Estimates for ideal, clean interfaces

ML-estimated r2SCAN+rVV10 run on P6_3/mmc Pt2Si3(0001)/I4_1/amd Sn(101) finished: work of separation = 1.87 J/m²